{"formula": "Zr4ScGe3", "sg": "No. 2", "xc": "ML-DFT-r2SCAN", "modulus of rigidity [GPa]": 69}